- orthorhombic Mg3Au2Ga (space group Immm): ML-r2SCAN meta-GGA E_f -0.44 eV per atom
- Ta3Mo/a-Al2O3: ML-r2SCAN meta-GGA (remark: a learned potential made the glass) W_sep (unrelaxed) 2.92 J/m^2
- monoclinic BaRh3Ga (space group Cm): ML-r2SCAN meta-GGA plasma energy 2.32 eV
- tetragonal TiAlN2 (001) [rock salt (100)] on top of rhombohedral MoS2 (0001): ML-r2SCAN+rVV10 with HSE06 band edges (remark: this method failed a lab check) electron Schottky barrier 0.41 eV
- orthorhombic Li2CuNiAu6 (110) (space group Pmm2): ML-r2SCAN meta-GGA vacuum work function 4.46 eV
- orthorhombic La3AlPo6 (space group Cmc2_1), neutral Va_Po center, Po-rich growth conditions: ML-r2SCAN meta-GGA energy of formation 2.33 eV
- orthorhombic Cu2MgTiO4 (space group Pmn2_1): ML-r2SCAN meta-GGA m_e* 1.02 m0
- orthorhombic UMo2O8 (space group Pban): ML-HSE06 hybrid DFT optical dielectric constant 4.77
- amorphous ZrZnNbTeOx (Zr:Zn:Nb:Te = 62:22:8:8): ML-r2SCAN meta-GGA (remark: a learned potential made the glass) static dielectric constant ε_0 21.9
- monoclinic BaSrGeSe4 (space group P2_1/m): ML-r2SCAN+rVV10 predicted E_g 1.94 eV
- amorphous As72Al28 oxynitride with 22% N: ML-r2SCAN meta-GGA (remark: a learned potential made the glass) per-atom formation energy -1.84 eV per atom
- amorphous ZrScOx (Zr:Sc = 74:26): ML-r2SCAN+rVV10 (remark: a learned potential made the glass) energy of formation ΔE_f -3.71 eV per atom
- monoclinic CsH3As2O7 (space group C2/m): ML-r2SCAN meta-GGA hole effective mass 12.7 m0
- Pnma LaGaO3(100) on I4/mmm Ca4P2O(001), fit 2: ML-r2SCAN+rVV10 with HSE06 band edges valence-band edge of LaGaO3 above that of Ca4P2O -3.47 eV
- rhombohedral Eu6SeO12 (01-12) (space group R-3): ML-r2SCAN meta-GGA ionization energy 4.73 eV
- cubic Ti3W (space group Fm-3m), migration of the titanium interstitial, path: the easiest: ML-r2SCAN on a learned potential's paths diffusion barrier 0.12 eV
- monoclinic Ba4DyYCo2O12 (space group C2): ML-r2SCAN+U and HSE06 optical dielectric constant 5.25
- monoclinic MgGe(PO4)2 (space group C2/m): ML-HSE06 hybrid DFT optical dielectric constant 2.80
- Au3Ti on amorphous HfO2 with 4.5 O/nm² between them: ML-r2SCAN meta-GGA (remark: a learned potential made the glass) W_sep (unrelaxed) 3.69 J/m^2
- rhombohedral CaZr(CoO3)2 (space group R-3), Ni_Co center: ML-r2SCAN with HSE06 band edges (remark: further charges may be stable) (-/0) thermodynamic transition level above the valence band edge 2.02 eV
- tetragonal YRu2Sn2 (space group I4/mmm): ML-r2SCAN+rVV10 predicted E_g 0.00 eV
- rhombohedral K2TlBiF6 (space group R3): ML-r2SCAN+U E_f -2.62 eV per atom
- La3In–6H-SiC (0001) interface: ML-r2SCAN with HSE06 band edges (remark: this method failed a lab check) electron Schottky barrier 0.86 eV
- orthorhombic FeCr2IrS8 (space group Cmmm): ML-r2SCAN+U modulus of rigidity (G) 53 GPa
- amorphous Se62Al38 oxynitride with 32% N: ML-r2SCAN+rVV10 (remark: a learned potential made the glass) energy of formation ΔE_f -1.46 eV per atom
- trigonal CdGaIO6 (space group P-31c), paired Cd-on-I and I-on-Cd antisites, charge: 0: ML-r2SCAN meta-GGA energy cost of swapping two nearby atoms 5.97 eV
- ErInI2 (space group R-3m), (0001) surface: ML-r2SCAN+rVV10 surface energy 0.14 J/m^2
- tetragonal Hf3ZrO8 (space group I-42m), Mn_Hf center: ML-r2SCAN with HSE06 band edges (remark: further charges may be stable) (-/0) thermodynamic transition level above the valence band edge 2.39 eV
- 2L-GaNH3F3: ML-r2SCAN+rVV10 (remark: this method failed a lab check) interlayer separation energy 0.538 J/m^2
- 2L-Pd2TlSe3: ML-r2SCAN+rVV10 (remark: this method failed a lab check) interlayer separation energy 0.526 J/m^2
- rhombohedral Ge5SbTe4 (space group R-3m): ML-r2SCAN meta-GGA ρ(300 K) 52 μΩ·cm
- triclinic Cd2Ge3O8 (011) (space group P-1): ML-r2SCAN+U ionization energy 7.51 eV